Estimated by a model fitted to DFT

ML-estimated HSE06 hybrid DFT gives migration of the Zr interstitial in tin dioxide [P42/mnm] (rutile, charge state +2) a migration barrier of 1.54 eV.
ML-HSE06 hybrid DFT predicts that Li replacing Al complexed with S replacing O in alpha-alumina [R-3c] has an association energy (isolated defects minus complex) for Li_Al¹⁺ + S_O³⁺ → (Li_Al-S_O)⁴⁺ of 5.44 eV.
ML-estimated HSE06 hybrid DFT gives La replacing Hf complexed with a Zr antisite on the Hf site in ordered Hf0.5Zr0.5O2 [Pc] (ordered alloy) (remark: shallow levels aren't counted) a (2+/1+) charge transition level above the VBM of 0.46 eV.
ML-predicted HSE06 hybrid DFT gives Mn replacing Al complexed with Sn replacing Al in wurtzite aluminum nitride (remark: shallow levels aren't counted) a (0/2-) charge transition level above the VBM of 4.93 eV.